formula & space group & case & theory & remark & result \\
\hline
Ca5 Ga4 & P42/mnm, tetragonal & - & ML-r2SCAN meta-GGA & - & estimated Eg 0.0 eV \\
V3Ta electrode on a-Al2O3, with 4.5 interfacial O atoms per nm² & - & - & ML-r2SCAN meta-GGA & a learned potential made the glass & work of adhesion Wad for rigid separation 2.4 J/m^2 \\
LaSr electrode on a-ZrO2, with 7 interfacial O atoms per nm² & - & - & ML-r2SCAN meta-GGA & a learned potential made the glass; this method failed a lab check & effective work function 3.5 eV \\
marcasite-type CuSe2 (010)/Ruddlesden-Popper Ba2ZrS4 (001) interface & - & - & ML-r²SCAN+rVV10 with HSE06 band edges & this method failed a lab check & Schottky barrier height for electrons 0.6 eV \\
Er1 F24 Gd4 Nb1 & P-42m, tetragonal & - & ML-r²SCAN+rVV10 & - & effective mass of electrons 17 m0 \\
Hf1 P2 S6 & P42/m, tetragonal & - & ML-r2SCAN meta-GGA & without LO-TO splitting & highest optical phonon frequency at Γ 626 cm⁻¹ \\
NaNbTe2 & Imm2 & Nb vacancy & ML-r²SCAN+rVV10 with HSE06 band edges & further charges may be stable & E(0/−) - E_VBM 0.3 eV \\
Ag1 Pd1 Se2 & R3m, rhombohedral & neutral Ag vacancy (VAg), under silver-rich conditions & ML-r²SCAN+rVV10 & - & formation energy 0.5 eV \\
BiPtO4 & Pbcn & - & ML-GGA-PBEsol & - & K0 148 GPa \\
monolayer ZrSe3/Sn (101) interface & - & - & ML-r²SCAN+rVV10 with HSE06 band edges & this method failed a lab check & Schottky barrier height for electrons 0.4 eV \\
amorphous Ag–Ta–Se (29 at.% Ag, 6 at.% Ta and 65 at.% Se) & - & - & ML-r²SCAN+rVV10 & a learned potential made the glass & tensile modulus 31 GPa \\
Y6Mg3Sb6O25 & P1 & - & ML-r2SCAN meta-GGA & - & estimated Eg 2.6 eV \\
amorphous Si–As (69 at.% Si and 31 at.% As) & - & - & ML-r²SCAN+D3 & a learned potential made the glass & energy of formation (E_form) -0.3 eV/atom \\
SiO2 (100) (P41212)/orthorhombic RuSb2 (101) heterojunction & - & - & ML-r²SCAN+rVV10 with HSE06 band edges & - & VBO (SiO2 − RuSb2) -3.6 eV \\
cubic BaS (100)/hexagonal MoSe2 (0001) heterojunction & - & - & ML-r²SCAN+rVV10 with HSE06 band edges & - & VBO (BaS − MoSe2) 0.1 eV \\
CuAu6Al2 & Fmmm & (001) surface & ML-r2SCAN meta-GGA & - & work function Φ 4.8 eV \\
amorphous In-B-O-N (cation ratio In:B = 72:28, N/(N+O) = 0.14) & - & - & ML-r²SCAN+rVV10 & a learned potential made the glass & tensile modulus 98 GPa \\
amorphous ZrHfLaOx (Zr:Hf:La = 42:40:18) & - & - & ML-r2SCAN meta-GGA & a learned potential made the glass & static relative permittivity εr 22 \\
hafnium nitride bromide & P21, monoclinic & substitutional Ru on the Hf site (RuHf), under the most favorable growth conditions for the defect & ML-r²SCAN with HSE06 band edges & further charges may be stable & E_form (EF at midgap) 3.0 eV \\
Cr1 In1 S4 Zn1 & Imma, orthorhombic & 300 K & ML-r2SCAN meta-GGA & - & lattice contribution to thermal conductivity in the isotopically pure limit 9 W/m·K \\
Mn1 Sn6 Te2 & Fmmm, orthorhombic & - & ML-r2SCAN meta-GGA & - & plasma frequency 3.6 eV \\
ScGa7N8 & Cm & interstitial Co & an ML model of the study of a defect (r²SCAN, against HSE06's band edges) & further charges may be stable & formation energy of the defect with the Fermi level at mid-gap, under growth conditions that favour it 3.6 eV \\
C5 Ca5 Zr1 & C2/m, monoclinic & neutral C vacancy (VC), under carbon-rich conditions & ML-r2SCAN meta-GGA & - & formation energy 1.5 eV \\
TaBS & R-3m & - & ML-r²SCAN+rVV10 & - & estimated Eg 0.0 eV \\
Sr2Pd6Ga & P-3m1 & - & ML-r2SCAN meta-GGA & - & plasma frequency 3.8 eV \\
ErFe2Co2C & Cmm2 & - & ML-GGA-PBEsol & - & bulk resistivity at room temperature 70 micro-ohm cm \\
LaGdZn2Ge2 & P63/mmc & - & ML-r²SCAN, quasi-harmonic to first order & - & direction-averaged linear expansion coefficient αL(300 K) computed with the r2SCAN functional 12 ×10⁻⁶ K⁻¹ \\
selenium in rhodium at 400 K & - & - & ML-r2SCAN meta-GGA & - & free energy of solute segregation to grain boundaries -1.2 eV \\
Bi1 Pa2 Se6 & P-1, triclinic & - & ML-HSE06 hybrid DFT & - & estimated Eg 1.0 eV \\
B4 Be3 Na6 O12 & R3c, rhombohedral & - & ML-r2SCAN meta-GGA & - & effective mass of electrons 0.6 m0 \\
amorphous Mn–Si–B (7 at.% Mn, 71 at.% Si and 22 at.% B) & - & - & ML-r2SCAN meta-GGA & a learned potential made the glass & formation energy relative to the pure elements 0.3 eV/atom \\
NiAl (110) on PtSi (210) & - & - & ML-r²SCAN+rVV10 & this method failed a lab check & reversible work per unit area to separate the interface into two free surfaces 2.5 J/m^2 \\